Surrogate-model predictions

ML-predicted HSE06 gives Lu on Hf's site next to a vacancy of Hf in monoclinic HfO2 a fixed-charge binding energy (q = 0) of 0.6 eV.